According to ML-RPBE, the (010) surface plane of Co<sub>2</sub>Ni<sub>4</sub>N<sub>3</sub> (space group Cm, No. 8) has an E<sub>ads</sub>(H) from RPBE of -0.45 eV.

According to ML-r²SCAN, amorphous Fe79Zr13B8 (remark: a learned potential made the glass; the modulus is about 15% above a fully relaxed glass's) has a Young's modulus (Y) of 130 GPa.

According to ML-r²SCAN+rVV10, SrYGaGeO<sub>6</sub> (space group Pc, No. 7) has an effective hole mass of 3.08 m_0.

At the ML-r²SCAN+rVV10 level, Sb and Te on each other's sites in Sr<sub>2</sub>YSb<sub>3</sub>Te<sub>8</sub> (space group C2/m, No. 12) (charge: 0) shows a total energy change on exchanging the positions of two nearby atoms of 1.13 eV.

At the ML model of the study of a defect (r²SCAN, against HSE06's band edges) level, interstitial H in Sr<sub>3</sub>Al<sub>2</sub>Ge<sub>3</sub>O<sub>12</sub> (space group Ia-3d, No. 230) (remark: further charges may be stable) shows a defect formation enthalpy at mid-gap E<sub>F</sub> under the growth conditions most favourable to the defect of 0.75 eV.

At the ML-r²SCAN level, Zr<sub>3</sub>NiN<sub>7</sub> (space group Pnma, No. 62) shows a G of 87 GPa.

At the ML-r²SCAN+rVV10 level, the (02-21) surface plane of RbCs<sub>2</sub>F<sub>3</sub> (space group P-3m1, No. 164) shows a surface energy σ of 0.33 J/m2.

At the ML-r²SCAN+U on a learned potential's paths level, O migration by the vacancy mechanism in Ba2CoSbO6 (space group C2/m) (charge: -2, path: the easiest) shows a diffusion energy barrier of 0.84 eV.

At the ML-PBEsol+SOC level, TiPb (space group P4/mmm) shows a room-temperature resistivity of 38.3 uOhm cm.

At the ML-r²SCAN level, a neutral Ac vacancy defect in AcCu<sub>4</sub> (space group P4/mbm, No. 127) (Ac-rich growth conditions) shows a defect formation energy of 2.92 eV.

According to ML-r²SCAN+rVV10 with HSE06 band edges, the NiSi<sub>2</sub>(111)/ML GeSe junction (remark: this method failed a lab check) has a φ<sub>Bn</sub> of 1.02 eV.

According to ML-r²SCAN+rVV10 with HSE06 band edges, CuAu(101) bonded to LaAlO<sub>3</sub>(11−20) (rhombohedral perovskite type) has a φ<sub>Bn</sub> of 1.83 eV.

According to ML-r²SCAN+rVV10, Ca<sub>3</sub>V<sub>2</sub>O<sub>8</sub>(100) (C2/m)/LiTl(100) (Pm-3m) (remark: this method failed a lab check) has a work of separation of 1.16 J/m2.

According to ML-HSE06+SOC, bismuth copper oxytelluride (space group P4/nmm, No. 129) has an effective hole mass of 0.35 m_0.

According to ML-DD-r²SCANH with spin-orbit coupling, BaMg<sub>2</sub>Ni<sub>3</sub>P<sub>2</sub>N<sub>2</sub> (space group Cmc2<sub>1</sub>, No. 36) has a predicted bandgap of 0.55 eV.

According to ML-r²SCAN+rVV10, Fe<sub>5</sub>RhTe<sub>12</sub> (space group C2/m, No. 12) has an E<sub>f</sub> of -0.13 eV/atom.

According to ML-r²SCAN, the (111) surface of SiIrAl2 (space group P4/mmm) has a vacuum work function of 4.48 eV.

According to ML-r²SCAN+U, CuBO<sub>2</sub> (space group P6<sub>3</sub>22, No. 182) has a predicted bandgap of 1.93 eV.

According to ML-r²SCAN+rVV10, the (110) surface plane of Ca<sub>4</sub>PbS<sub>5</sub> (space group I4/mmm, No. 139) has a surface energy σ of 0.58 J/m2.

According to ML-r²SCAN with HSE06 band edges, an In-on-Sc antisite defect in In<sub>3</sub>ScO<sub>6</sub> (space group P4/mnc, No. 128) (Δμ at the growth limit of lowest defect ΔH<sub>f</sub>) (remark: further charges may be stable) has a defect formation energy with E<sub>F</sub> halfway between the VBM and CBM of 0.01 eV.

According to ML-r²SCAN+rVV10, Ar(110) (Fm-3m)/YScO<sub>3</sub>(001) (Pnma) (remark: this method failed a lab check) has a work of separation of 0.22 J/m2.

According to ML-HSE06+SOC, Hg0.0625Zn0.9375Te/In0.6875Al0.3125As on ZnTe(001) (remark: this method failed a lab check) has a valence band discontinuity ΔE<sub>v</sub> (positive if higher in the first layer) of 0.07 eV.

At the ML-r²SCAN+U level, Fe<sub>10</sub>O<sub>29</sub> (space group P2/m, No. 10) shows a Drude plasma energy ħΩ_p of 0.86 eV.

According to ML-r²SCAN+rVV10 with HSE06 band edges, the ZrTe<sub>2</sub>/ML SnS<sub>2</sub> junction (remark: this method failed a lab check) has a φ<sub>Bn</sub> of 0.28 eV.

According to ML-r²SCAN+rVV10, Rb<sub>5</sub>TlBi<sub>4</sub>Se<sub>2</sub>S<sub>8</sub> (space group R-3m, No. 166) has a predicted bandgap of 0.95 eV.

According to ML-r²SCAN, Rb<sub>2</sub>InSn<sub>2</sub>F<sub>9</sub> (space group P-3m1, No. 164) has an effective hole mass of 3.07 m_0.

At the ML-r²SCAN+rVV10 level, Ga<sub>2</sub>O<sub>3</sub>(0001) (R-3c)/NaN<sub>3</sub>(01-12) (R-3m) (remark: this method failed a lab check) shows a work of separation of 0.84 J/m2.

At the ML-r²SCAN with HSE06's shift level, glassy AlYSiBaO<sub>x</sub> (Al:Y:Si:Ba = 78:8:7:7) (remark: a learned potential made the glass; this method failed a lab check) shows a predicted Tauc optical gap of 5.87 eV.

According to ML-HSE, H<sub>7</sub>C<sub>9</sub> (space group P-1, No. 2) has an ion-clamped dielectric constant of 3.16.

At the ML-r²SCAN+rVV10 level, Au(001) on VN(001) (rock salt structure) (remark: this method failed a lab check) shows a work of separation of 1.57 J/m2.

According to ML-r²SCAN+rVV10 with HSE06 band edges, monolayer HfS2 on Y(10-10) (remark: this method failed a lab check) has a φ<sub>Bn</sub> of 0.38 eV.

At the ML-r²SCAN+rVV10 level, glassy Al-Si-O-N (cation ratio Al:Si = 50:50, N/(N+O) = 0.62) (remark: a learned potential made the glass) shows a Young's modulus (Y) of 201 GPa.